All values below are estimates from a machine-learned model of what the named method would give, not calculations or measurements. Some random noise has been added.

The surrogate HSE06 prediction for the capture energy (drop in energy on adding one neutral interstitial to the neutral cluster) of the defect in Ge (Fd-3m) made by adding an interstitial Mo atom to the vacancy-centred SbV cluster is 3.1 eV.
Within surrogate HSE06, the interstitial binding energy (relative to the existing neutral cluster and a distant neutral interstitial, positive if bound) for the vacancy-dopant cluster SV in silicon after capturing the S interstitial comes to 5.4 eV.
Surrogate HSE06 association energy (energy released on pairing, with all species neutral) for the Ni interstitial next to F substituting for Ge in SiGe (F-43m): about 2.3 eV.
According to surrogate HSE06, the total binding energy (energy released on assembling the neutral cluster from isolated neutral defects) for a complex of one vacancy and one S and one Sb on adjoining lattice sites in Ge (Fd-3m) equals 3.37 eV.
In the surrogate HSE06 description of the vacancy-dopant cluster SnC3V in Ge (Fd-3m), the full dissociation energy (cost of separating the cluster into a vacancy and individual dopants, all neutral) is 0.85 eV.
In this work, the pair binding energy (neutral charge states, negative if unbound) for Cu occupying one Ge site adjacent to the Mn_i defect in germanium at the surrogate HSE06 level is about 1.63 eV.
The value we adopt for the surrogate HSE06 pairwise binding energy of a single Y atom replacing Ge and vanadium at an interstitial site in adjacent positions in the germanium lattice (remark: all defects neutral) is 2.0 eV.
The surrogate HSE06 result for the neutral complex binding energy of the centre in SiGe resulting from the capture of the Cu_i defect by the Si monovacancy is 3.4 eV.
With the surrogate HSE06 functional, the incremental interstitial binding energy for the Sc_i defect added to the vacancy-centred Al4V cluster in silicon (remark: all defects neutral) works out to about 1.1 eV.
The surrogate HSE06 data give the pair binding energy for silicon containing a substitutional W atom and an extra Sc atom between lattice sites as nearest neighbours (remark: all defects neutral) as about 2.01 eV.
For a system consisting of a single Al atom replacing Si paired with Cr at a site normally held by Si at nearest-neighbour distance in SiGe (F-43m), the surrogate HSE06 association energy (energy released on pairing, with all species neutral) is 0.2 eV.
Q: What is the surrogate HSE06 binding energy (separated minus paired, all defects neutral) for SiGe containing Ca occupying one Si site and an extra vanadium atom between lattice sites as nearest neighbours? A: about 2.1 eV.
The pairing energy (isolated neutral defects minus neutral pair, positive if bound) that surrogate HSE06 assigns to the 1NN complex of one H atom in an interstitial position with interstitial Ta in Si is 1.5 eV.
